# Machine-learning estimates

KTaO3/PbTi0.25Ge0.75O3 on CaZrO3(001) by an ML model of a dielectric-dependent hybrid with spin–orbit coupling (remark: this method failed a lab check) => valence-band edge of the first layer above that of the second layer -0.95 eV
β-AlGaO3/β-Al0.75In0.5Ga0.75O3 interface, coherently strained to (−201)-oriented β-Al0.25Ga1.75O3 by an ML model of a dielectric-dependent hybrid with spin–orbit coupling (remark: this method failed a lab check) => valence-band edge of the first layer above that of the second layer -0.50 eV
BaSnO3/BaxPb1−xZrO3 (x = 0.5) interface, coherently strained to (001)-oriented Ba0.5Sr0.5HfO3 by an ML model of a dielectric-dependent hybrid with spin–orbit coupling (remark: this method failed a lab check) => valence-band edge of the first layer above that of the second layer -1.02 eV
β-AlGaO3/β-(AlxGa1−x)2O3 (x = 0.75) interface, coherently strained to (010)-oriented β-Ga2O3 by an ML model of a dielectric-dependent hybrid with spin–orbit coupling (remark: this method failed a lab check) => valence-band edge of the first layer above that of the second layer 0.13 eV
LaScO3/SrSnO3 on SrHfO3(001) by an ML model of a dielectric-dependent hybrid with spin–orbit coupling (remark: this method failed a lab check) => valence-band edge of the first layer above that of the second layer 0.60 eV
CaSn0.75Ge0.25O3/LaScO3 on SrHf0.5Ti0.5O3(001) by an ML model of a dielectric-dependent hybrid with spin–orbit coupling (remark: this method failed a lab check) => valence-band edge of the first layer above that of the second layer -0.67 eV
SrxPb1−xTiO3 (x = 0.5)/CaxPb1−xTiO3 (x = 0.5) interface, coherently strained to (001)-oriented SrTiO3 by an ML model of a dielectric-dependent hybrid with spin–orbit coupling (remark: this method failed a lab check) => valence-band edge of the first layer above that of the second layer -0.17 eV
SrZrxTi1−xO3 (x = 0.5)/BaxCa1−xSnO3 (x = 0.5) interface, coherently strained to (001)-oriented K0.5Na0.5TaO3 by an ML model of a dielectric-dependent hybrid with spin–orbit coupling (remark: this method failed a lab check) => valence-band edge of the first layer above that of the second layer 0.53 eV
β-BiBO3/β-Ga2O3 on β-Ga2O3(−201) by an ML model of a dielectric-dependent hybrid with spin–orbit coupling (remark: this method failed a lab check) => valence-band edge of the first layer above that of the second layer 0.94 eV
NaSbO3/KTaO3 interface, coherently strained to (001)-oriented KTaO3 by an ML model of a dielectric-dependent hybrid with spin–orbit coupling (remark: this method failed a lab check) => valence-band edge of the first layer above that of the second layer -0.33 eV
CaHfxSn1−xO3 (x = 0.25)/SrSnO3 interface, coherently strained to (001)-oriented Ba0.5Sr0.5HfO3 by an ML model of a dielectric-dependent hybrid with spin–orbit coupling (remark: this method failed a lab check) => valence-band edge of the first layer above that of the second layer 0.01 eV
K0.5Ag0.5Nb0.5Sb0.5O3/Ba0.5Ca0.5TiO3 on SrZr0.5Hf0.5O3(001) by an ML model of a dielectric-dependent hybrid with spin–orbit coupling (remark: this method failed a lab check) => valence-band edge of the first layer above that of the second layer -0.22 eV